Machine-learning estimates, not calculations

## film of cubic lanthanum oxide (110) on rubidium selenide (110)
estimated r²SCAN+rVV10 results
work of separation: 0.76 J/m²

## film of platinum manganese (110) on scandium fluoride (110)
estimated r²SCAN+rVV10 results
remark: this method failed a lab check: work of separation
work of separation: 0.76 J/m²

## film of manganese aluminum (001) on osmium(10-11)
estimated r²SCAN+rVV10 results
work of separation: 5.5 J/m²

## film of cobalt distannide (101) on sodium bromide (100)
estimated r²SCAN+rVV10 results
remark: this method failed a lab check: work of separation
work of separation: 0.25 J/m²

## Fm-3m CaO(100) on P42/mnm RuIn3(101)
estimated r²SCAN+rVV10 results
work of separation: 0.73 J/m²

## rock salt-type hafnium nitride (110) covered by lithium(110)
estimated r²SCAN+rVV10 results
remark: this method has passed no lab check, and failed one on pairs that react
work of separation: 2.42 J/m²

## CrB-type tantalum monoboride (101) covered by cerium(111)
estimated r²SCAN+rVV10 results
remark: this method has passed no lab check, and failed one on pairs that react
work of separation: 3.54 J/m²

## film of molybdenum digermanide (001) on manganese(II) fluoride (100)
estimated r²SCAN+rVV10 results
remark: this method failed a lab check: work of separation
work of separation: 0.88 J/m²

## film of erbium arsenide (100) on zinc selenide (110)
estimated r²SCAN+rVV10 results
remark: this method failed a lab check: work of separation
work of separation: 0.6 J/m²

## film of zinc tungstate (010) on Cs2P3(001)
estimated r²SCAN+rVV10 results
work of separation: 0.36 J/m²

## film of TiIr3(110) on chromium(100)
estimated r²SCAN+rVV10 results
work of separation: 5.05 J/m²

## Cmcm TaB(010) on Fm-3m CaF2(111)
estimated r²SCAN+rVV10 results
remark: this method failed a lab check: work of separation
work of separation: 1.1 J/m²

## film of PdCu3(100) on rhombohedral gallium oxide (0001)
estimated r²SCAN+rVV10 results
remark: this method failed a lab check: work of separation
work of separation: 1.5 J/m²

## film of calcium bromide (110) on RbDyO2(10-14)
estimated r²SCAN+rVV10 results
work of separation: 0.36 J/m²

## film of Bi12GeO20(110) on t-ZrO2(100)
estimated r²SCAN+rVV10 results
work of separation: 1.38 J/m²

## film of manganese aluminum (201) on tantalum(100)
estimated r²SCAN+rVV10 results
work of separation: 3.87 J/m²

## Fm-3m Co(111) on Fm-3m CaO(100)
estimated r²SCAN+rVV10 results
remark: this method failed a lab check: work of separation
work of separation: 1 J/m²

## film of YPt3(110) on titanium nitride (100)
estimated r²SCAN+rVV10 results
work of separation: 2.73 J/m²

## I4/mcm Ir3Si(001) on Pm-3n Nb3Ge(100)
estimated r²SCAN+rVV10 results
work of separation: 5.46 J/m²

## film of rhombohedral lanthanum aluminate (01-12) on Bi2TeO6(010)
estimated r²SCAN+rVV10 results
work of separation: 1.92 J/m²

## film of cadmium fluoride (111) on cesium hydride (100)
estimated r²SCAN+rVV10 results
work of separation: 0.46 J/m²

## film of scandium monogermanide (001) on LaMg(111)
estimated r²SCAN+rVV10 results
work of separation: 1.92 J/m²

## germanium dioxide (100) (rutile type) covered by aluminum(111)
estimated r²SCAN+rVV10 results
remark: this method failed a lab check: a work of adhesion's change between two substrates
work of separation: 1.49 J/m²

## P63/mcm Hf5Ge3(0001) on P-3m1 SrMg2As2(0001)
estimated r²SCAN+rVV10 results
remark: this method failed a lab check: work of separation
work of separation: 2.19 J/m²

## film of tin dioxide (101) on trigonal lanthanum oxide (01-11)
estimated r²SCAN+rVV10 results
work of separation: 1.56 J/m²

## film of lanthanum rhodate (001) on potassium telluride (110)
estimated r²SCAN+rVV10 results
work of separation: 0.92 J/m²

## film of iridium oxide (101) on Pd3B(001)
estimated r²SCAN+rVV10 results
work of separation: 2.21 J/m²

## P6/mmm NbAu2(10-10) on Pm-3m TlCl(110)
estimated r²SCAN+rVV10 results
remark: this method failed a lab check: work of separation
work of separation: 1.37 J/m²

## film of hafnium disilicide (001) on bismuth oxyfluoride (001)
estimated r²SCAN+rVV10 results
remark: this method failed a lab check: work of separation
work of separation: 1.02 J/m²

## Pm-3m SmRh(100) on Pm-3m BaSnO3(110)
estimated r²SCAN+rVV10 results
remark: this method failed a lab check: work of separation
work of separation: 3.05 J/m²

## film of tantalum oxynitride (11-1) on gadolinium vanadate (110)
estimated r²SCAN+rVV10 results
work of separation: 1.59 J/m²

## P4/mbm Ta3B2(100) on Fm-3m Ir2P(110)
estimated r²SCAN+rVV10 results
work of separation: 4.87 J/m²